Surrogate-model predictions

Crystal; Theory; Remark; Ideal work of separation [J/m2]
YCu5(10-10) [P6/mmm] on In2Ge2O7(010) [C2/m]; estimated r2SCAN+rVV10; this method failed a lab check: work of separation; 2.77
Nb2B3(111) [Cmcm] on MgPd(111) [Pm-3m]; estimated r2SCAN+rVV10; -; 2.89